Machine-learning estimates, not calculations

ML-predicted hybrid DFT (HSE06) gives substitutional Ca on the Si site paired with a K interstitial defect in quartz (SiO2) (P3221, no. 154) (remark: shallow levels aren't counted) a transition level above valence band (+1/0) of 1.93 eV.

ML-hybrid DFT (HSE06) gives diffusion of O-site S via O vacancies in GeO2 (P42/mnm, no. 136) (rutile, neutral charge state) a migration barrier of 3.82 eV.

ML-predicted hybrid DFT (HSE06) gives substitutional Te on the O site paired with a vanadium interstitial defect in α-Al2O3 (remark: shallow levels aren't counted) a transition level above valence band (0/-1) of 7.2 eV.

estimated hybrid DFT (HSE06) gives substitutional Sc on the Hf site paired with a N interstitial defect in monoclinic HfO2 (P21/c, no. 14) a binding energy (positive if they attract) (Sc_Hf(-1) + N_i(-1) → Sc_Hf–N_i(-2)) of -0.09 eV.

ML-hybrid DFT (HSE06) predicts that substitutional Pd on the C site paired with a C-site vacancy in 4H-SiC has a binding energy (positive if they attract) (Pd_C(0) + v_C(+1) → Pd_C–v_C(+1)) of 2.57 eV.

estimated hybrid DFT (HSE06) gives substitutional Sn on the W site paired with substitutional Ti on the W site in 2H-WS2 (P63/mmc, no. 194) a binding energy (positive if they attract) (Sn_W(0) + Ti_W(0) → Sn_W–Ti_W(0)) of 0.05 eV.

ML-predicted DFT (r2SCAN) predicts that C migration by the interstitial mechanism in ZnSe (F-43m) (zinc-blende, charge -2) has a migration barrier of 1.06 eV.

ML-estimated hybrid DFT (HSE06) gives Hf on Ga's site next to Li on Ga's site in wurtzite GaN (P63mc) (remark: shallow levels aren't counted) a transition level above valence band (+1/0) of 0.13 eV.

ML-hybrid DFT (HSE06) predicts that substitutional Ti on the Zn site paired with a H interstitial defect in wurtzite ZnO (P63mc, no. 186) has a binding energy (positive if they attract) (Fermi level at the valence band's top) of -0.92 eV.

ML-estimated hybrid DFT (HSE06) gives substitutional Mg on the Ga site paired with a Cr interstitial defect in zincblende GaAs (remark: shallow levels aren't counted) a transition level below conduction band (+1/0) of 0.87 eV.

surrogate DFT (r2SCAN) gives Ga_i migration in ZrO2 (P42/nmc, no. 137) (tetragonal, 1+ charge state) a migration barrier of 1.58 eV.

ML-DFT (r2SCAN) gives Sn migration by the interstitial mechanism in YOF (R-3m) (rhombohedral, charge +4) a migration barrier of 2.28 eV.

ML-hybrid DFT (HSE06) gives As at a substitutional site paired with a Li interstitial defect in α-Ge a binding energy (positive if they attract) (As_Ge(+1) + Li_i(+1) → As_Ge–Li_i(+2)) of -0.33 eV.

estimated hybrid DFT (HSE06) predicts that substitutional Cl on the O site paired with substitutional Mg on the In site in bixbyite In2O3 (Ia-3, no. 206) has a binding energy (positive if they attract) (Fermi level at the conduction band's bottom) of 0.85 eV.

estimated hybrid DFT (HSE06) gives As on S's site next to Be on Mo's site in 2H-MoS2 (P63/mmc) a binding energy (positive if they attract) (between neutral defects) of 1.36 eV.

ML-hybrid DFT (HSE06) gives Ag at a substitutional site paired with Se at a substitutional site in diamond cubic Si a binding energy (positive if they attract) (Ag_Si(-1) + Se_Si(0) → Ag_Si–Se_Si(-1)) of 2.07 eV.

ML-DFT (r2SCAN) gives Ni_i migration in Ga2O3 (C2/m, no. 12) (β-phase, neutral charge state) a migration barrier of 0.39 eV.

ML-DFT (r2SCAN) gives Au_i migration in YF3 (Pnma, no. 62) (orthorhombic, 2+ charge state) a migration barrier of 1.67 eV.

estimated hybrid DFT (HSE06) predicts that Zn on Be's site next to interstitial Cr in wurtzite BeO (P63mc) (remark: shallow levels aren't counted) has a transition level above valence band (-1/-2) of 8.29 eV.

ML-predicted hybrid DFT (HSE06) gives a vacancy of P next to interstitial Co in zinc-blende InP (F-43m) a binding energy (positive if they attract) (v_P(0) + Co_i(+1) → v_P–Co_i(+1)) of 1.03 eV.

estimated hybrid DFT (HSE06) gives Te on O's site next to interstitial Co in HfZrO4 (Pc) (an ordered alloy) a binding energy (positive if they attract) (Te_O(+4) + Co_i(+4) → Te_O–Co_i(+8)) of -1.79 eV.

ML-predicted hybrid DFT (HSE06) predicts that substitutional Al on the Si site paired with the Ge self-interstitial in zincblende Si0.5Ge0.5 (alloy in an ordered configuration) (remark: shallow levels aren't counted) has a transition level above valence band (+1/-1) of 0.85 eV.

ML-estimated hybrid DFT (HSE06) predicts that a H interstitial defect paired with a K interstitial defect in sinoite (Si2N2O) has a binding energy (positive if they attract) (H_i(-1) + K_i(+1) → H_i–K_i(0)) of 1.54 eV.

estimated hybrid DFT (HSE06) gives an Y-site vacancy paired with a Be interstitial defect in cubic Y2O3 (Ia-3, no. 206) a binding energy (positive if they attract) (v_Y(0) + Be_i(+2) → v_Y–Be_i(+2)) of 1.53 eV.

ML-hybrid DFT (HSE06) predicts that F on N's site next to Li on B's site in h-BN (P63/mmc) (remark: shallow levels aren't counted) has a transition level above valence band (-1/-2) of 5.08 eV.

surrogate hybrid DFT (HSE06) gives substitutional Sr on the Ti site paired with substitutional Te on the O site in anatase TiO2 a binding energy (positive if they attract) (Sr_Ti(-2) + Te_O(+4) → Sr_Ti–Te_O(+2)) of 1.44 eV.

ML-hybrid DFT (HSE06) predicts that diffusion of As-site N via As vacancies in AlAs (F-43m, no. 216) (zinc-blende, 1+ charge state) has a migration barrier of 2.72 eV.

surrogate hybrid DFT (HSE06) gives substitutional Ca on the Al site paired with substitutional La on the Al site in wurtzite AlN (P63mc, no. 186) a binding energy (positive if they attract) (Fermi level at the conduction band's bottom) of -0.03 eV.

surrogate hybrid DFT (HSE06) gives Ni_i migration in GaSb (F-43m, no. 216) (zinc-blende, 2+ charge state) a migration barrier of 0.77 eV.

ML-predicted DFT (r2SCAN) gives C migration by the vacancy mechanism in HfSiO4 (I41/amd) (zircon-type, on O's site, paired with a vacancy of O, charge +2) a migration barrier of 2.47 eV.

estimated hybrid DFT (HSE06) predicts that substitutional S on the N site paired with an O interstitial defect in beta-Si3N4 has a binding energy (positive if they attract) (between neutral defects) of 3.61 eV.

surrogate DFT (r2SCAN) gives Br migration by the interstitial mechanism in ZnS (F-43m) (zinc-blende, charge -1) a migration barrier of 0.65 eV.